{"compound": "In2AsP(001)–PdH interface", "method": "ML-r2SCAN with HSE06 band edges", "remark": "this method failed a lab check", "Schottky barrier to the conduction band [eV]": -0.02}
{"compound": "c-BN(001)–Mo2C interface", "method": "ML-r2SCAN with HSE06 band edges", "remark": "this method failed a lab check", "Schottky barrier to the conduction band [eV]": 3.16}
{"compound": "diamond(110)–LaTe interface", "method": "ML-r2SCAN with HSE06 band edges", "remark": "this method failed a lab check", "Schottky barrier to the conduction band [eV]": 3.92}
{"compound": "LaNi3 on Ge(110)", "method": "ML-r2SCAN with HSE06 band edges", "remark": "this method failed a lab check", "Schottky barrier to the conduction band [eV]": 0.56}
{"compound": "N-terminated diamond(110)–Pt3Si interface", "method": "ML-r2SCAN with HSE06 band edges", "remark": "this method failed a lab check", "Schottky barrier to the conduction band [eV]": 2.35}
{"compound": "GaN(10-10)–TiOs interface", "method": "ML-r2SCAN with HSE06 band edges", "remark": "this method failed a lab check", "Schottky barrier to the conduction band [eV]": 0.59}
{"compound": "AlN(0001)–ErSi interface", "method": "ML-r2SCAN with HSE06 band edges", "remark": "this method failed a lab check; 4f levels left out", "Schottky barrier to the conduction band [eV]": 2.06}
{"compound": "diamond(110)–YRh2 interface", "method": "ML-r2SCAN with HSE06 band edges", "remark": "this method failed a lab check", "Schottky barrier to the conduction band [eV]": 4.08}
{"compound": "H-terminated diamond(001)–ScPt3 interface", "method": "ML-r2SCAN with HSE06 band edges", "remark": "this method failed a lab check", "Schottky barrier to the conduction band [eV]": 4.80}
{"compound": "H-terminated diamond(111)–RuO2 interface", "method": "ML-r2SCAN with HSE06 band edges", "remark": "this method failed a lab check", "Schottky barrier to the conduction band [eV]": 4.80}
{"compound": "SiGe(110)–ErSb interface", "method": "ML-r2SCAN with HSE06 band edges", "remark": "this method failed a lab check; 4f levels left out", "Schottky barrier to the conduction band [eV]": 0.70}
{"compound": "WIr3 on AlP(001)", "method": "ML-r2SCAN with HSE06 band edges", "remark": "this method failed a lab check", "Schottky barrier to the conduction band [eV]": 0.69}
{"compound": "Gd5Si3 on InAlAs2(001)", "method": "ML-r2SCAN with HSE06 band edges", "remark": "this method failed a lab check; 4f levels left out", "Schottky barrier to the conduction band [eV]": 0.24}
{"compound": "Ga2AsSb(110)–TaB2 interface", "method": "ML-r2SCAN with HSE06 band edges", "remark": "this method failed a lab check", "Schottky barrier to the conduction band [eV]": -0.02}
{"compound": "CdS(000-1)–PdSn interface", "method": "ML-r2SCAN with HSE06 band edges", "remark": "this method failed a lab check", "Schottky barrier to the conduction band [eV]": 0.42}
{"compound": "IrTe2 on Ga2AsSb(110)", "method": "ML-r2SCAN with HSE06 band edges", "remark": "this method failed a lab check", "Schottky barrier to the conduction band [eV]": 0.27}
{"compound": "TaAl3 on Ga2AsSb(001)", "method": "ML-r2SCAN with HSE06 band edges", "remark": "this method failed a lab check", "Schottky barrier to the conduction band [eV]": 0.03}
{"compound": "Y2Au on α-Ga2O3(11-20)", "method": "ML-r2SCAN with HSE06 band edges", "remark": "this method failed a lab check", "Schottky barrier to the conduction band [eV]": 0.29}
{"compound": "YNi on Ge(001)", "method": "ML-r2SCAN with HSE06 band edges", "remark": "this method failed a lab check", "Schottky barrier to the conduction band [eV]": 0.31}
{"compound": "β-Ga2O3(100)–HfRh3 interface", "method": "ML-r2SCAN with HSE06 band edges", "remark": "this method failed a lab check", "Schottky barrier to the conduction band [eV]": 0.36}
{"compound": "Si(001)–TiS interface", "method": "ML-r2SCAN with HSE06 band edges", "remark": "this method failed a lab check", "Schottky barrier to the conduction band [eV]": 0.38}
{"compound": "Ge(110)–Ir2Si interface", "method": "ML-r2SCAN with HSE06 band edges", "remark": "this method failed a lab check", "Schottky barrier to the conduction band [eV]": 0.60}
{"compound": "AlN(10-10)–Ni2Si interface", "method": "ML-r2SCAN with HSE06 band edges", "remark": "this method failed a lab check", "Schottky barrier to the conduction band [eV]": 2.71}
{"compound": "YSe on GaP(110)", "method": "ML-r2SCAN with HSE06 band edges", "remark": "this method failed a lab check", "Schottky barrier to the conduction band [eV]": 1.30}